At the ML-DFT (r2SCAN) level, Nb12CrFeNiMo [C2/m] shows a plasma frequency along the direction where it is highest of 3.86 eV.
At the ML-DFT (r2SCAN) level, Hf9Zr3Zn12Cu4 [Imm2] shows a plasma frequency along the direction where it is highest of 3.66 eV.
According to ML-DFT (r2SCAN), Sc<sub>2</sub>RuGe<sub>2</sub> [No. 12] has a plasma frequency along the direction where it is highest of 2.51 eV.
At the ML-DFT (r2SCAN) level, CaNiGa<sub>5</sub> [No. 123] shows a plasma frequency along the direction where it is highest of 6.21 eV.
At the ML-DFT (r2SCAN) level, La<sub>2</sub>Pd<sub>3</sub>RhSn<sub>4</sub> [No. 115] shows a plasma frequency along the direction where it is highest of 4.73 eV.
According to ML-DFT (r2SCAN), Ba<sub>2</sub>Ti<sub>2</sub>V<sub>3</sub>FeAg<sub>5</sub>Ge<sub>5</sub> [No. 156] has a plasma frequency along the direction where it is highest of 2.11 eV.
At the ML-DFT (r2SCAN) level, InGa4Sn2 [P21/m] shows a plasma frequency along the direction where it is highest of 6.93 eV.
At the ML-DFT (r2SCAN) level, Y<sub>9</sub>ScFe<sub>3</sub>Ir<sub>6</sub>Au<sub>2</sub> [No. 25] shows a plasma frequency along the direction where it is highest of 2.84 eV.
At the ML-DFT (r2SCAN) level, BiYMg<sub>14</sub> [No. 69] shows a plasma frequency along the direction where it is highest of 4.52 eV.
According to ML-DFT (r2SCAN), PtNi<sub>4</sub>Au<sub>3</sub> [No. 12] has a plasma frequency along the direction where it is highest of 5.32 eV.
At the ML-DFT (r2SCAN) level, Zr<sub>4</sub>ON [No. 164] shows a plasma frequency along the direction where it is highest of 3.67 eV.
According to ML-DFT (r2SCAN), La2Mo3Ir3Rh4 [Imm2] has a plasma frequency along the direction where it is highest of 3.60 eV.